# ML estimates for materials that may not exist

Q: What does ML-r2SCANh give for strontium zirconium oxide (Sr3ZrO5) in Pmc21, orthorhombic?
A: The electronic dielectric constant is 3.59.

Q: What does ML-r2SCAN with hybrid band edges give for an a-Tm0.6Zr0.4O1.7 gate dielectric on 4H-SiC (remark: a learned potential made the glass; this method failed a lab check; 4f levels left out)?
A: The electron injection barrier is 0.32 eV.

Q: What does ML-r2SCAN+rVV10 give for CdSeO3(H2O) (2L) (remark: this method failed a lab check)?
A: The interlayer separation energy is 0.256 J m⁻².

Task: estimate the ML model of a dielectric-dependent hybrid + spin-orbit coupling result for the Ba0.5Sr0.5Hf0.75Ti0.25O3/AgNbO3 heterojunction, pseudomorphic on PrScO3(001) (remark: this method failed a lab check).
Answer: valence-band offset (first layer minus the second layer) -1.03 eV